Approximate values from a learned model (not simulated directly).

ML-HSE06 + spin-orbit coupling run on AlxGa1−xAs (x = 0.5)/Al0.625Ga0.375As0.5625Sb0.4375 heterojunction on InP(001) (remark: this method failed a lab check) finished: barrier height for holes going from Al0.5Ga0.5As to Al0.625Ga0.375As0.5625Sb0.4375 = -0.19 eV
ML-HSE06 + spin-orbit coupling run on GaSb/In0.625Al0.375As0.5Sb0.5 heterojunction on InP(001) (remark: this method failed a lab check) finished: barrier height for holes going from GaSb to In0.625Al0.375As0.5Sb0.5 = 0.43 eV
ML-HSE06 + spin-orbit coupling run on In0.1875Al0.3125Ga0.5As0.375P0.625/InP heterojunction on In0.875Ga0.125P(001) (remark: this method failed a lab check) finished: barrier height for holes going from In0.1875Al0.3125Ga0.5As0.375P0.625 to InP = 0.18 eV
ML-HSE06 + spin-orbit coupling run on CdTe/ZnxMg1−xTe (x = 0.0625) heterojunction on InP(110) (remark: this method failed a lab check) finished: barrier height for holes going from CdTe to Zn0.0625Mg0.9375Te = 0.77 eV
ML-HSE06 + spin-orbit coupling run on In0.375Ga0.625As0.875Sb0.125/Cd0.8125Mg0.1875S0.5625Se0.4375 heterojunction on InP(110) (remark: this method failed a lab check) finished: barrier height for holes going from In0.375Ga0.625As0.875Sb0.125 to Cd0.8125Mg0.1875S0.5625Se0.4375 = 1.43 eV
ML-HSE06 + spin-orbit coupling run on Al0.625Ga0.375As0.875P0.125/GaAs1−xPx (x = 0.25) heterojunction on In0.5Al0.5As(001) (remark: this method failed a lab check) finished: barrier height for holes going from Al0.625Ga0.375As0.875P0.125 to GaAs0.75P0.25 = -0.34 eV
ML-HSE06 + spin-orbit coupling run on AlAs1−xSbx (x = 0.6875)/In0.5625Al0.4375As0.125P0.875 heterojunction on InAs(110) (remark: this method failed a lab check) finished: barrier height for holes going from AlAs0.3125Sb0.6875 to In0.5625Al0.4375As0.125P0.875 = 0.40 eV
ML-HSE06 + spin-orbit coupling run on In0.1875Ga0.8125N/In0.1875Al0.4375Ga0.375N on GaN(0001) (remark: this method failed a lab check) finished: barrier height for holes going from In0.1875Ga0.8125N to In0.1875Al0.4375Ga0.375N = 0.30 eV